the interface of Pb0.5Ca0.5ZrO3 with PbSnO3 on Sr0.5Pb0.5HfO3(001) was studied in an ML model of a dielectric-dependent hybrid with spin–orbit coupling (remark: this method failed a lab check), where its conduction-band edge of the second layer above that of the first layer equals -1.8 eV.